Machine-learning estimates for known or invented materials (not simulated directly).

Within ML-r2SCAN+rVV10, a Ca₂N contact to 1L arsenene is found to have an energy per unit area to separate the interface into unrelaxed slabs of 1.7 J m-2. Within ML-r2SCAN+rVV10, an Ag(111) contact to 1L PtS₂ is found to have an energy per unit area to separate the interface into unrelaxed slabs of 0.9 J m-2. a HfN(100) contact to 1L ZrNCl was studied in ML-r2SCAN+rVV10, where its energy per unit area to separate the interface into unrelaxed slabs equals 1.5 J m-2. Within ML-r2SCAN+rVV10, a Mo(100) contact to 1L GeS is found to have an energy per unit area to separate the interface into unrelaxed slabs of 5.1 J m-2. Within ML-r2SCAN+rVV10, a TaN(110) contact to 1L BiOI is found to have an energy per unit area to separate the interface into unrelaxed slabs of 1.2 J m-2. an Au(110) contact to 1L ZrS₃ was studied in ML-r2SCAN+rVV10, where its energy per unit area to separate the interface into unrelaxed slabs equals 0.7 J m-2. an As(011̄2) contact to 1L ZrNCl was studied in ML-r2SCAN+rVV10, where its energy per unit area to separate the interface into unrelaxed slabs equals 0.3 J m-2. a HfN(100) contact to 1L SnO was studied in ML-r2SCAN+rVV10, where its energy per unit area to separate the interface into unrelaxed slabs equals 1.2 J m-2. Within ML-r2SCAN+rVV10, a W(100) contact to 1L SnS₂ is found to have an energy per unit area to separate the interface into unrelaxed slabs of 8.0 J m-2. Within ML-r2SCAN+rVV10, monolayer antimonene on TaN(110) is found to have an energy per unit area to separate the interface into unrelaxed slabs of 2.5 J m-2. Within ML-r2SCAN+rVV10, an As(0001) contact to 1L BiOBr is found to have an energy per unit area to separate the interface into unrelaxed slabs of 0.2 J m-2. Within ML-r2SCAN+rVV10, a Ta(111) contact to 1L Bi₂Te₃ is found to have an energy per unit area to separate the interface into unrelaxed slabs of 4.2 J m-2.